According to ML-r²SCAN, amorphous Zn35.6Sn4.2In4.2Ga2.3O53.7 (remark: a learned potential made the glass) has a static dielectric constant ε0 of 13.
At the ML-r²SCAN level, amorphous In29.3Al5.6Zn2.8Sn2.4O59.9 (remark: a learned potential made the glass) shows a static dielectric constant ε0 of 15.
According to ML-r²SCAN, amorphous Hf13.3Te8.8La8.5Ba6.3O63.2 (remark: a learned potential made the glass) has a static dielectric constant ε0 of 17.
According to ML-r²SCAN, amorphous Sc65W15La11Zr9 oxide (remark: a learned potential made the glass) has a static dielectric constant ε0 of 21.